formula & theory & remark & total dielectric constant (electronic + ionic) \\
\hline
a-Se$_{0.66}$S$_{0.24}$Nb$_{0.1}$ & ML-r2SCAN & a learned potential made the glass & 8.8 \\
a-Se$_{0.47}$Ge$_{0.41}$Ga$_{0.12}$ & ML-r2SCAN & a learned potential made the glass & 19.7 \\